{"compound": "In0.25Al0.3125Ga0.4375As0.6875Sb0.3125/InAs0.1875P0.8125 on InP(001)", "method": "ML-HSE06 + SOC", "remark": "this method failed a lab check", "conduction-band offset (InAs₀.₁₈₇₅P₀.₈₁₂₅ minus In₀.₂₅Al₀.₃₁₂₅Ga₀.₄₃₇₅As₀.₆₈₇₅Sb₀.₃₁₂₅) [eV]": -0.3}
{"compound": "Lu₂O₃ (lutetia)", "space_group": "#167", "system": "(0001) surface plane, from the bulk band edges", "method": "ML-hybrid DFT (HSE06)", "ionisation energy [eV]": 5.0}
{"compound": "Fe65Si3Ge2", "space_group": "P-4m2", "system": "Fe and Si on each other's sites, charge: 0", "method": "ML-DFT (r2SCAN)", "close anti-site pair energy [eV]": -0.2}
{"compound": "FrLiCdSe2", "space_group": "I-4m2", "method": "ML-r2SCAN+rVV10", "m_h* [m_e]": 1.1}
{"compound": "ZrTaMn4CoBiO12", "space_group": "Pbcm", "method": "ML-hybrid DFT (HSE06)", "predicted E_gap [eV]": 2.6}
{"compound": "cobalt aluminide (110) deposited on cubic perovskite-type potassium tantalate (110)", "method": "ML-r2SCAN+rVV10", "remark": "this method failed a lab check", "interfacial work of separation [J/m^2]": 1.1}
{"compound": "Y₅Si₃(0001) (P6₃/mcm)/GST124(0001) (R-3m) interface", "method": "ML-r2SCAN+rVV10 with HSE06 band edges", "remark": "this method failed a lab check", "n-type barrier height [eV]": 0.0}
{"compound": "crystalline gallium on an amorphous hafnium oxide substrate, with 2 interfacial O atoms per nm²", "method": "ML-DFT (r2SCAN)", "remark": "a learned potential made the glass", "rigid work of separation [J/m^2]": 1.8}
{"compound": "Ag2ZnSiTe3S", "space_group": "Cm", "system": "Ag vacancy, in the growth that favours it most", "method": "ML-r2SCAN+rVV10 with HSE06 band edges", "remark": "further charges may be stable", "defect formation energy at mid-gap [eV]": -0.1}
{"compound": "Ba₂CuTeO₆", "space_group": "#2", "method": "ML-r2SCAN+U", "electron effective mass [m_e]": 6}
{"compound": "Li2Ge4O9", "space_group": "Pca21", "method": "ML-hybrid DFT (HSE06)", "electronic dielectric constant": 3.1}
{"compound": "Na₂PtH₆", "space_group": "#225", "method": "ML-hybrid DFT (HSE06)", "electronic dielectric constant": 3.1}
{"compound": "CoRu on an amorphous silica substrate", "method": "ML-DFT (r2SCAN)", "remark": "a learned potential made the glass; this method failed a lab check", "effective metal work function [eV]": 4.4}
{"compound": "Cu₂ScTaO₆", "space_group": "#87", "method": "ML-hybrid DFT (HSE06)", "electronic dielectric constant": 4.9}
{"compound": "erbium arsenide contact to silicon(100), with Zn segregated at the interface", "method": "ML-DFT (r2SCAN)", "interfacial energy σ [J/m^2]": 1.2}
{"compound": "Zn₄Fe₁₀CuAgPd₄", "space_group": "#25", "method": "ML-DFT (r2SCAN)", "predicted E_gap [eV]": 0.0}